At the ML-DFT (r2SCAN) level, Na4MgCdPb2 (C2/m) (remark: without LO-TO splitting) shows a maximum zone-center phonon frequency (no LO-TO splitting) of 234 cm-1.